Approximate values from a learned model for possibly hypothetical materials:

With ML-DFT (r2SCAN), we obtain for Ga35Ag12Pd18 (space group P-6m2) a formation energy of -0.32 eV atom⁻¹.